Values estimated by a neural network for known or invented materials

In2Sn2Ge2S7 (space group Pmmn); ML-r2SCAN+rVV10; cohesive energy E_c: 3.74 eV per atom
Tc3Al5B (space group Cmcm); ML-r2SCAN meta-GGA; cohesive energy E_c: 5.15 eV per atom
Y6Mn2Si3Ni (space group Amm2); ML-r2SCAN meta-GGA; cohesive energy E_c: 4.72 eV per atom
NbCoMoRh (space group Cmmm); ML-r2SCAN meta-GGA; cohesive energy E_c: 5.70 eV per atom
DyAsSe (space group Pnma); ML-r2SCAN meta-GGA; cohesive energy E_c: 4.82 eV per atom
Cr3WO6 (space group R3); ML-r2SCAN meta-GGA; cohesive energy E_c: 5.69 eV per atom
Sc2Ti2Ge2C (space group I4/mmm); ML-r2SCAN meta-GGA; cohesive energy E_c: 5.58 eV per atom
CaIrZnSn (space group C2/m); ML-r2SCAN meta-GGA; cohesive energy E_c: 4.03 eV per atom
Pt6Ag2C (space group Fm-3m); ML-r2SCAN meta-GGA; cohesive energy E_c: 5.14 eV per atom
Ta3C2 (space group Cmcm); ML-r2SCAN meta-GGA; cohesive energy E_c: 7.95 eV per atom
Mg4FePt3 (space group Im-3m); ML-r2SCAN meta-GGA; cohesive energy E_c: 4.13 eV per atom
KSr5Ti4YVN12 (space group P4mm); ML-r2SCAN meta-GGA; cohesive energy E_c: 5.40 eV per atom
ZrMnSi3S (space group Cmcm); ML-r2SCAN meta-GGA; cohesive energy E_c: 4.93 eV per atom
Sc6OsCu5 (space group Immm); ML-r2SCAN meta-GGA; cohesive energy E_c: 4.65 eV per atom
Ba7YF17 (space group F-43m); ML-r2SCAN meta-GGA; cohesive energy E_c: 5.54 eV per atom
RaIr4Sb12 (space group Im-3); ML-r2SCAN meta-GGA; cohesive energy E_c: 4.00 eV per atom
Mg2NbRh3 (space group P-3m1); ML-r2SCAN meta-GGA; cohesive energy E_c: 4.97 eV per atom
RbV3O8 (space group Cmcm); ML-r2SCAN meta-GGA; cohesive energy E_c: 5.67 eV per atom
Zr7C6 (space group C2/m); ML-r2SCAN meta-GGA; cohesive energy E_c: 7.56 eV per atom
Ba2Ni3AgI12 (space group P31m); ML-r2SCAN+rVV10; cohesive energy E_c: 2.97 eV per atom
Y3ZrP4 (space group R-3m); ML-r2SCAN meta-GGA; cohesive energy E_c: 5.74 eV per atom
Se15H18INO (space group P-1); ML-r2SCAN+rVV10; cohesive energy E_c: 2.77 eV per atom
Ba2AgC (space group Pbam); ML-r2SCAN meta-GGA; cohesive energy E_c: 3.76 eV per atom
Sb18Te2Ru3Pt5 (space group P2/m); ML-r2SCAN+rVV10; cohesive energy E_c: 4.11 eV per atom
CaLaO2 (space group R-3m); ML-r2SCAN+rVV10; cohesive energy E_c: 6.17 eV per atom
Li2Mo(OH)6 (space group P2_1/c); ML-r2SCAN meta-GGA; cohesive energy E_c: 4.21 eV per atom
Ag2ZnGeSe2S2 (space group C2); ML-r2SCAN meta-GGA; cohesive energy E_c: 3.16 eV per atom
Ga2FeAg8 (space group Immm); ML-r2SCAN meta-GGA; cohesive energy E_c: 2.92 eV per atom
La7Si9Ni12Ir3Pt3 (space group P1); ML-r2SCAN meta-GGA; cohesive energy E_c: 5.63 eV per atom
Ca2YZn9 (space group R-3m); ML-r2SCAN meta-GGA; cohesive energy E_c: 2.08 eV per atom
Nb4N2SbIn (space group P-6m2); ML-r2SCAN meta-GGA; cohesive energy E_c: 5.71 eV per atom
NaAgLa2O4 (space group P-3m1); ML-r2SCAN+rVV10; cohesive energy E_c: 5.68 eV per atom